Formula; Theory; Remark; Static k value
amorphous Si89Ti6Li5 oxide; ML-DFT-r2SCAN; a learned potential made the glass; 4.29
amorphous Zn66Pb19Sn10Ga5 oxide; ML-DFT-r2SCAN; a learned potential made the glass; 15.4
ZrO2-SiO2-TiO2 glass (35 mol% SiO2 and 25 mol% TiO2, balance ZrO2); ML-DFT-r2SCAN; a learned potential made the glass; 14.1
amorphous Si49Al29Sr22 oxide; ML-DFT-r2SCAN; a learned potential made the glass; 7.02
amorphous N48Al27Zr18Si7 oxide; ML-DFT-r2SCAN; a learned potential made the glass; 8.6
HfO2-SiO2-Bi2O3 glass (molar ratio 82.5:11.6:5.8); ML-DFT-r2SCAN; a learned potential made the glass; 18.0
S45Si25Se17Te13 glass; ML-DFT-r2SCAN; a learned potential made the glass; 6.39
Y51Ta39Mn10 glass (density 2.165 g/cm³); ML-DFT-r2SCAN; a learned potential made the glass; 16.5
Si50Te39Se11 glass; ML-DFT-r2SCAN; a learned potential made the glass; 10.6
Te53S41Ge6 glass; ML-DFT-r2SCAN; a learned potential made the glass; 22.4
Si0.48Al0.37Zr0.15ON0.54 glass; ML-DFT-r2SCAN; a learned potential made the glass; 9.5
Ta2O5-HfO2-ZrO2 glass (molar ratio 42.9:35.7:21.4); ML-DFT-r2SCAN; a learned potential made the glass; 19.1
Ta59H41 glass (density 2.073 g/cm³); ML-DFT-r2SCAN; a learned potential made the glass; 16.5
Al0.66Y0.19Si0.08B0.07O0.9N0.42 glass; ML-DFT-r2SCAN; a learned potential made the glass; 10.8
amorphous Zr82La18 oxide; ML-DFT-r2SCAN; a learned potential made the glass; 24.3
amorphous N74Al26 oxide; ML-DFT-r2SCAN; a learned potential made the glass; 6.26
TeO2-MgO glass (molar ratio 55:45); ML-DFT-r2SCAN; a learned potential made the glass; 14.3
amorphous Mo90Mg10 oxide; ML-DFT-r2SCAN; a learned potential made the glass; 12.4
amorphous Y74P18Ge8 oxide; ML-DFT-r2SCAN; a learned potential made the glass; 14.6
B40H28Ni24Si8 glass (density 1.649 g/cm³); ML-DFT-r2SCAN; a learned potential made the glass; 10.3
La0.33Y0.29Zr0.22Sr0.16O1.11N0.28 glass; ML-DFT-r2SCAN; a learned potential made the glass; 21.9
S74Sb26 glass; ML-DFT-r2SCAN; a learned potential made the glass; 13.8
amorphous Si80Ga20 oxynitride with 51% N; ML-DFT-r2SCAN; a learned potential made the glass; 7.41
amorphous Si49Y27B24 oxynitride with 43% N; ML-DFT-r2SCAN; a learned potential made the glass; 9.8
amorphous Ge38In22Te24Se16; ML-DFT-r2SCAN; a learned potential made the glass; 28.6
La2O3-SrO-ZrO2-Ta2O5 glass (molar ratio 32.9:30:27.1:10); ML-DFT-r2SCAN; a learned potential made the glass; 21.7
Zr0.54Hf0.46O0.8N0.8 glass; ML-DFT-r2SCAN; a learned potential made the glass; 27.8
Se54Ge24Zn22 glass; ML-DFT-r2SCAN; a learned potential made the glass; 13.4
H10Sc90 glass (density 2.281 g/cm³); ML-DFT-r2SCAN; a learned potential made the glass; 15.2
amorphous Si42N38H20 at 2.081 g/cm³; ML-DFT-r2SCAN; a learned potential made the glass; 6.77
Se58Te42 glass; ML-DFT-r2SCAN; a learned potential made the glass; 21.8
Se55Ge38Si7 glass; ML-DFT-r2SCAN; a learned potential made the glass; 15.6